ML-r²SCAN gives Ir₁₅Ni₂₀Nb₃Ba₁₀ (P4̄2m) a highest plasma frequency of 2.17 eV.
ML-r²SCAN gives ZrTiSi₃Ge₆Rh₂₁ (Pbam) a highest plasma frequency of 3.00 eV.
ML-r²SCAN gives AlPd₄Nb₃ (P4/mmm) a highest plasma frequency of 5.91 eV.
ML-r²SCAN gives Rh₉Al₇Ti₆O₂₇ (C2/m) a highest plasma frequency of 2.40 eV.
ML-r²SCAN gives Sc3Al2In2Sn4 (P-1) a highest plasma frequency of 4.51 eV.
ML-r²SCAN gives Mg₂Hf₄Sr₃ (Cm) a highest plasma frequency of 2.37 eV.
ML-r²SCAN predicts that Hf2CoP2 (P63/mmc) has a highest plasma frequency of 2.99 eV.
ML-r²SCAN predicts that CeY₆S₄ (Cmcm) has a highest plasma frequency of 2.47 eV.
ML-r²SCAN gives Au₅Ca₂Ge₂ (P4/mmm) a highest plasma frequency of 5.60 eV.
ML-r²SCAN gives PdLa₄ (C2/m) a highest plasma frequency of 2.63 eV.
ML-r²SCAN predicts that NiCo₄Zn₃SrBa₃ (P6̄m2) has a highest plasma frequency of 2.60 eV.
ML-r²SCAN predicts that LaAg2Sc2 (P4/nmm) has a highest plasma frequency of 3.38 eV.
ML-r²SCAN predicts that SnAu₁₁Ca (C2/m) has a highest plasma frequency of 5.40 eV.
ML-r²SCAN gives Zn₂Pt₂LaSr (P3̄m1) a highest plasma frequency of 4.77 eV.
ML-r²SCAN predicts that Ba7SrMg4In8 (C2/m) has a highest plasma frequency of 2.51 eV.
ML-r²SCAN gives PV₂S₄ (C2/m) a highest plasma frequency of 2.17 eV.